formula & theory & remark & static relative permittivity \\
\hline
Sn$_{0.57}$Ti$_{0.43}$O$_{2}$ glass & ML-DFT (r2SCAN) & a learned potential made the glass & 19 \\
boron aluminum oxynitride glass (Al/(B+Al) = 0.34, N/(N+O) = 0.24) & ML-DFT (r2SCAN) & a learned potential made the glass & 5.7 \\
Si$_{0.4}$Zn$_{0.34}$Y$_{0.17}$Na$_{0.09}$O$_{1.44}$ glass & ML-DFT (r2SCAN) & a learned potential made the glass & 9 \\
Si$_{0.8}$Ca$_{0.07}$P$_{0.07}$Ba$_{0.06}$O$_{1.9}$ glass & ML-DFT (r2SCAN) & a learned potential made the glass & 5.1 \\
Ba$_{0.73}$Ti$_{0.27}$O$_{1.27}$ glass & ML-DFT (r2SCAN) & a learned potential made the glass & 16 \\
amorphous Ba54Fe46 oxide & ML-DFT (r2SCAN) & a learned potential made the glass & 14 \\
Se$_{0.48}$Sb$_{0.29}$Ge$_{0.17}$Nb$_{0.06}$ glass & ML-DFT (r2SCAN) & a learned potential made the glass & 23 \\
amorphous B70P19Fe11 oxide & ML-DFT (r2SCAN) & a learned potential made the glass & 4.4 \\